Estimated by a model fitted to DFT

1. Hf<sub>3</sub>AlN(001)/NaF(100) interface: ML-r²SCAN+rVV10 (remark: this method failed a lab check: work of separation) work of interfacial separation 0.8 J/m2
2. SrMnO<sub>3</sub>(110)/CaCN<sub>2</sub>(01-12) interface: ML-r²SCAN+rVV10 work of interfacial separation 1 J/m2
3. Ba<sub>4</sub>Sb<sub>2</sub>O(001)/rhombohedral Al<sub>2</sub>O<sub>3</sub>(11-23) interface: ML-r²SCAN+rVV10 work of interfacial separation 1.5 J/m2
4. Nb<sub>3</sub>Al<sub>2</sub>C(100)/Rb<sub>2</sub>SnCl<sub>6</sub>(100) interface: ML-r²SCAN+rVV10 (remark: this method failed a lab check: work of separation) work of interfacial separation 0.7 J/m2
5. Ta<sub>3</sub>B<sub>2</sub>(111)/CdGeAs<sub>2</sub>(110) interface: ML-r²SCAN+rVV10 (remark: this method failed a lab check: work of separation) work of interfacial separation 2.9 J/m2
6. Cu<sub>3</sub>Ge(100)/TlSbTe<sub>2</sub>(0001) interface: ML-r²SCAN+rVV10 (remark: this method failed a lab check: work of separation) work of interfacial separation 0.6 J/m2
7. Al(111)/BaNiF<sub>6</sub>(11-20) interface: ML-r²SCAN+rVV10 (remark: this method failed a lab check: work of separation) work of interfacial separation 2.7 J/m2
8. TiN(100)/TiNiSn(100) interface: ML-r²SCAN+rVV10 (remark: this method failed a lab check: work of separation) work of interfacial separation 2 J/m2